These calculated values have been blurred a little, so none is exact.

The approximate r2SCAN prediction for the binding energy of the complex (energy released on pairing) for O_Se⁰ + Re_W⁰ -> (O_Se-Re_W)⁰ of O incorporated on the Se sublattice complexed with Re incorporated on the W sublattice in 2H-WSe2 (P63/mmc) (remark: the donor level of Re_W is probably too deep) is -0.2 eV.
For B incorporated on the Al sublattice complexed with Ca incorporated on the Al sublattice in AlN, the binding energy of the complex (energy released on pairing) for B_Al⁰ + Ca_Al⁻¹ -> (B_Al-Ca_Al)⁻¹ at the approximate HSE06 level of theory is about 0.2 eV.
Estimated binding energy of the complex (energy released on pairing) for N_O⁺² + Vac_Ga⁰ -> (N_O-Vac_Ga)⁺² for N incorporated on the O sublattice complexed with a Ga vacancy defect in InGaZnO4 (P2/m, an ordered alloy) (remark: the host may rearrange around N_O–v_Ga(+2); the host may rearrange around N_O(+2); the host may rearrange around v_Ga(0); v_Ga can rearrange into a lower defect) (approximate r2SCAN): about 5.98 eV.
In the case of Cl incorporated on the O sublattice complexed with an O vacancy defect in monoclinic ZrO2 (P21/c), the binding energy of the complex (energy released on pairing) for EF = Ev + Eg/2 from approximate HSE06 is about 0.30 eV.
This section concerns N incorporated on the O sublattice complexed with Zn incorporated on the Sn sublattice in tetragonal rutile SnO2, whose binding energy of the complex (energy released on pairing) for N_O⁺² + Zn_Sn⁰ -> (N_O-Zn_Sn)⁺² in approximate r2SCAN is 5.09 eV.
As for B incorporated on the Ga sublattice complexed with an As vacancy defect in GaAs (remark: B_Ga–v_As can rearrange into a lower defect; v_As can rearrange into a lower defect), the binding energy of the complex (energy released on pairing) for p-type limit, EF = Ev with approximate HSE06 comes out at about 0.18 eV.
The binding energy of the complex (energy released on pairing) for Ga_Cd⁺¹ + Ga_Cd⁺¹ -> (Ga_Cd-Ga_Cd)⁺² obtained with approximate r2SCAN for Ga on Cd's site next to Ga on Cd's site in zinc-blende CdTe (F-43m) is about -0.08 eV.
If approximate PBE0 is used for C incorporated on the O sublattice complexed with Si incorporated on the Hf sublattice in ordered Hf0.5Zr0.5O2 (Pc, an ordered alloy) (remark: the host may rearrange around C_O(+4)), the resulting binding energy of the complex (energy released on pairing) for C_O⁺⁴ + Si_Hf⁰ -> (C_O-Si_Hf)⁺⁴ is 2.9 eV.
The table lists the approximate HSE06 binding energy of the complex (energy released on pairing) for EF = Ev + Eg/2 for N incorporated on the S sublattice complexed with the H interstitial in molybdenite (MoS2) (P63/mmc) as 2.60 eV.
